Machine-learning estimates, not calculations

baddeleyite-type HfO2, nearest-neighbor pair of a vacancy on the O site and a Na atom occupying a Hf site | ML-estimated HSE06 (remark: shallow levels aren't counted) | -2/-3 level, VBM-referenced: 5.22 eV
4H-SiC (P63mc), silver replacing a carbon atom next to a K_i interstitial | surrogate HSE06 | binding energy (attraction positive) for Ag_C(0) + K_i(+1) → Ag_C–K_i(+1): 0.69 eV
alpha-Al2O3 (R-3c), nearest-neighbour configuration of C occupying one O site and the I_O substitutional defect | ML-estimated HSE06 | binding energy of the pair in charge state +1: 1.44 eV
wurtzite GaN, Al on Ga's site next to Nb on Ga's site | surrogate HSE06 | fixed-charge binding energy for Al_Ga(0) + Nb_Ga(+1) → Al_Ga–Nb_Ga(+1): 0.03 eV
diamond cubic Si (Fd-3m), complex of Pd substituting for Si and one B atom in place of a host Si atom at nearest-neighbour separation | ML-estimated HSE06 | complex binding energy with E_F at the conduction band's bottom: -0.19 eV
baddeleyite (ZrO2), Be on Zr's site next to P on Zr's site | ML-predicted HSE06 | binding energy of the neutral pair: 3.87 eV
rutile GeO2, nearest-neighbour configuration of Y at a site normally held by Ge and Ag substituting for Ge | ML-predicted HSE06 | binding energy in the neutral charge state: 0.97 eV